Task: estimate the ML-r2SCAN+rVV10 result for the Sn (101)–single-layer BiOI interface.
Answer: unrelaxed separation energy per unit area 0.3 J/m2